{"compound": "La3 S1 Se3 Te2 Y3", "space_group": "Cmmm", "method": "ML-HSE", "predicted band-gap energy [eV]": 0.00}
{"compound": "amorphous Ta2O5 on GaSb", "method": "ML-r2SCAN with hybrid band edges", "remark": "a learned potential made the glass; this method failed a lab check", "electron barrier height [eV]": 1.28}